Surrogate-model predictions

ML-predicted r2SCAN+rVV10 predicts that TaC(100) (Fm-3m) on top of Nb2GaC(0001) (P6_3/mmc) has an ideal work of separation of 3.96 J/m2.
ML-predicted r2SCAN+rVV10 gives Ca(001) on diamond-structured C(001) (remark: this method failed its lab check) an ideal work of separation of 2.49 J/m2.
ML-predicted r2SCAN+rVV10 predicts that Fd-3m YPt2(110) on P42/mnm MoO2(101) has an ideal work of separation of 2.49 J/m2.
ML-predicted r2SCAN+rVV10 predicts that P-3m1 Zr5Te6(11-20) on Fm-3m SrCl2(110) (remark: this method failed a lab check: work of separation) has an ideal work of separation of 0.58 J/m2.
ML-predicted r2SCAN+rVV10 predicts that CuAu(101) on BeO(10−10) (remark: this method failed a lab check: a work of adhesion's change between two substrates) has an ideal work of separation of 0.54 J/m2.
ML-predicted r2SCAN+rVV10 predicts that R-3c Zr3O(0001) on P4/nmm PaAs2(001) has an ideal work of separation of 3.2 J/m2.
ML-predicted r2SCAN+rVV10 predicts that ThN(100) (Fm-3m) on top of AlNbO4(001) (C2/m) (remark: this method failed a lab check: work of separation) has an ideal work of separation of 1.89 J/m2.
ML-predicted r2SCAN+rVV10 gives YGe3(021) (Cmcm) on top of Ag3Sn(100) (Pmmn) an ideal work of separation of 1.47 J/m2.